Surrogate-model predictions.

[ML-r²SCAN] LiI in F-43m: cohesive energy (E_coh) = 2.77 eV atom⁻¹